ML estimates for materials that may not exist (not calculations).

formula	functional	estimated bandgap of the second layer [eV]
AlAs1−xSbx (x = 0.375)/InxAl1−xAs (x = 0.9375) heterojunction, coherently strained to (001)-oriented In0.75Al0.25As	ML-HSE06 + SOC	0.465
AlAs1−xSbx (x = 0.875)/InxAl1−xSb (x = 0.3125) heterojunction, coherently strained to (001)-oriented InAs	ML-HSE06 + SOC	1.19
Si1−xGex (x = 0.5625)/CdSe1−xTex (x = 0.1875) heterojunction, coherently strained to (110)-oriented Ge	ML-HSE06 + SOC	0.99
In0.6875Ga0.3125As0.875P0.125/Cd0.6875Mg0.3125S0.625Se0.375 heterojunction, coherently strained to (001)-oriented InP	ML-HSE06 + SOC	2.31
ZnS0.625Te0.375/ZnSe0.6875Te0.3125 on InP(001)	ML-HSE06 + SOC	1.78
ZnO/AlxGa1−xN (x = 0.9375) heterojunction, coherently strained to (0001)-oriented AlN	ML-HSE06 + SOC	5.11
GaSb/In0.125Al0.75Ga0.125As0.625Sb0.375 heterojunction, coherently strained to (001)-oriented In0.3125Ga0.6875Sb	ML-HSE06 + SOC	0.80
In0.1875Ga0.8125As0.875P0.125/GaAs1−xPx (x = 0.5) heterojunction, coherently strained to (001)-oriented GaAs	ML-HSE06 + SOC	1.72
Zn0.3125Cd0.25Mg0.4375Se/Hg0.25Mg0.75Se on InP(001)	ML-HSE06 + SOC	2.11
InAs1−xSbx (x = 0.0625)/InP heterojunction, coherently strained to (001)-oriented ZnTe	ML-HSE06 + SOC	1.05
In0.125Ga0.875As0.9375P0.0625/In0.4375Al0.5625As0.8125P0.1875 on InP(001)	ML-HSE06 + SOC	1.64
In0.625Al0.3125Ga0.0625Sb/In0.5625Al0.375Ga0.0625Sb heterojunction, coherently strained to (001)-oriented CdTe	ML-HSE06 + SOC	0.614
GaSb/InxGa1−xAs (x = 0.5625) heterojunction, coherently strained to (001)-oriented InP	ML-HSE06 + SOC	0.590
Cd0.4375Mg0.5625S0.9375Se0.0625/In0.1875Al0.8125P on In0.5Ga0.5P(001)	ML-HSE06 + SOC	2.04
GaSb/In0.375Al0.625As0.6875Sb0.3125 heterojunction, coherently strained to (001)-oriented InP	ML-HSE06 + SOC	1.32
InxGa1−xSb (x = 0.3125)/InxGa1−xSb (x = 0.4375) heterojunction, coherently strained to (001)-oriented In0.4375Ga0.5625Sb	ML-HSE06 + SOC	0.236